Surrogate-model predictions

## monoclinic HfO2, complex of H at an interstitial site and an extra Co atom between lattice sites at nearest-neighbour separation
ML-HSE06 results
neutral-state association energy: 2.18 eV

## β-Ga2O3, Br_O-Ge_Ga pair
ML-HSE06 results
binding energy of the pair in charge state +2: -0.73 eV